Neural-network predictions (not calculations).

Q: What does ML-r²SCAN give for monoclinic CrNb3N6 (No. 11)?
A: The estimated band-gap energy is 0.04 eV.

Task: estimate the ML-r²SCAN+rVV10 result for BSbO3Se (P1).
Answer: estimated band-gap energy 1.67 eV

Q: What does ML-r²SCAN give for tetragonal FeNiSi4 (No. 123)?
A: The estimated band-gap energy is 0.00 eV.

Q: What does ML-r²SCAN give for CuMn5(PO4)4 (P21)?
A: The estimated band-gap energy is 0.39 eV.

Q: What does ML-optB86b-vdW give for rhombohedral CsNa2Li6F (No. 160)?
A: The estimated band-gap energy is 0.00 eV.

Q: What does ML-r²SCAN+rVV10 give for monoclinic Ba3PtP (No. 14)?
A: The estimated band-gap energy is 0.00 eV.

Task: estimate the ML-r²SCAN+rVV10 result for Au3Al2 (Pnma).
Answer: estimated band-gap energy 0.00 eV

Task: estimate the ML-r²SCAN+rVV10 result for K4BaZn3Sn2S10 (P-1).
Answer: estimated band-gap energy 2.65 eV

Task: estimate the ML-r²SCAN result for SrCaPtGa (F222).
Answer: estimated band-gap energy 0.00 eV

Task: estimate the ML-r²SCAN result for Sr2GaGe3 (Cm).
Answer: estimated band-gap energy 0.00 eV

Q: What does ML-r²SCAN0 give for tetragonal Ba11Be4YO16 (No. 139)?
A: The estimated band-gap energy is 0.15 eV.

Q: What does ML-r²SCAN+rVV10 give for orthorhombic SrCrZn4 (No. 63)?
A: The estimated band-gap energy is 0.00 eV.

Task: estimate the ML-r²SCAN+rVV10 result for orthorhombic Au3InSb2 (No. 63).
Answer: estimated band-gap energy 0.00 eV

Task: estimate the ML-r²SCAN result for MnRh5Pt6 (Immm).
Answer: estimated band-gap energy 0.00 eV

Q: What does ML-r²SCAN give for monoclinic ordered IrGe0.5Si0.5 (No. 11)?
A: The estimated band-gap energy is 0.00 eV.

Q: What does ML-r²SCAN+rVV10 give for monoclinic FrSc5Se8 (No. 12)?
A: The estimated band-gap energy is 1.34 eV.